Estimated by a model fitted to DFT

indium gallium zinc oxide InGaZnO₄ (space group P2/m, no. 10), pair made of Ag at the Ga position and W at the In position, long-range-ordered alloy | estimated HSE06 (remark: shallow levels aren't counted) | transition level below conduction band (+2/+1) 2.35 eV
rutile TiO₂ (space group P4₂/mnm, no. 136), pair made of N at the O position and a Na interstitial defect | estimated HSE06 | binding energy (positive if they attract) (N_O(+5) + Na_i(+1) → N_O–Na_i(+6)) 0.03 eV
low quartz (SiO₂), pair made of Zn at the Si position and a Si interstitial | ML-HSE06 | binding energy (positive if they attract) (Fermi level at mid-gap) 4.56 eV
alpha-Al₂O₃, pair made of Sn at the Al position and a Be interstitial defect | ML-estimated HSE06 | binding energy (positive if they attract) (Fermi level at the valence band's top) -0.87 eV